* Hf₃MnO₈ [I4̄2m]: ML-DFT-r2SCAN electronic polarizability 19.1 Å³ per formula unit
* GaSnO(AlO3) [Pnma]: ML-r2SCAN with spin–orbit coupling coefficient α of the linear-in-k spin splitting in the conduction band 0.0000 eV Å
* Hg(XeF2)2(GeF6) [I4/mcm]: ML-r2SCAN+rVV10 splitting of the top two valence bands 0.005 eV
* C₉H₅ClN₂O₂ [P1̄]: ML-r2SCAN+rVV10 shifted to the HSE06 gap threshold energy for direct absorption of 1 per micrometer 3.38 eV
* Ba₄GdZr₂₁ReC₆ [Cm]: ML-DFT-r2SCAN v_l 4.37 km/s
* SrIn₂O₄ [Fd3̄m]: ML-DFT-r2SCAN electron DOS effective mass 0.29 m0
* LiCa6Bi3Se2S9 [P3m1]: ML-r2SCAN+rVV10 estimated direct band gap deformation potential ∂E_g,dir/∂ln V 2.30 eV
* Li₂PuGeO₄ [P3₁21]: ML-PBEsol+U hydrostatic d coefficient magnitude 0.23 pC/N